Surrogate-model predictions for materials that may not exist (not first-principles results)

amorphous 95.8ZrO₂-4.2Y₂O₃ (mol%) by ML-r2SCAN+rVV10 (remark: a learned potential made the glass) -> ΔE_form -3.69 eV per atom
Fe₈₇La₈P₅ amorphous alloy by ML-DFT (r2SCAN) (remark: a learned potential made the glass) -> ΔE_form 0.06 eV per atom
Fe₇₇Zr₁₁Ti₈P₄ amorphous alloy by ML-DFT (r2SCAN) (remark: a learned potential made the glass) -> ΔE_form -0.01 eV per atom
Co₉₁Hf₅Si₄ amorphous alloy by ML-DFT (r2SCAN) (remark: a learned potential made the glass) -> ΔE_form 0.02 eV per atom
amorphous Si31Zn26S43 by ML-r2SCAN+rVV10 (remark: a learned potential made the glass) -> ΔE_form -0.48 eV per atom
amorphous Ni68Y32 by ML-DFT (r2SCAN) (remark: a learned potential made the glass) -> ΔE_form -0.25 eV per atom
amorphous 41.8In₂O₃-48.2SnO₂-9.9SiO₂ (mol%) by ML-r2SCAN+rVV10 (remark: a learned potential made the glass) -> ΔE_form -1.86 eV per atom
a-Sb₄₇As₁₃Se₄₀ by ML-r2SCAN+rVV10 (remark: a learned potential made the glass) -> ΔE_form -0.06 eV per atom
amorphous Zr51Hf23Ti21Ta5 oxide by ML-r2SCAN+rVV10 (remark: a learned potential made the glass) -> ΔE_form -3.57 eV per atom
Co₆₇Zr₂₂Mg₁₁ amorphous alloy by ML-DFT (r2SCAN) (remark: a learned potential made the glass) -> ΔE_form -0.01 eV per atom
amorphous 44.2WO₃-39.5ZnO-16.3Na₂O (mol%) by ML-r2SCAN+rVV10 (remark: a learned potential made the glass) -> ΔE_form -2.08 eV per atom
a-Sc₃₀H₃₅Si₃₅ (mass density 2.353 g cm⁻³) by ML-r2SCAN+rVV10 (remark: a learned potential made the glass) -> ΔE_form -0.32 eV per atom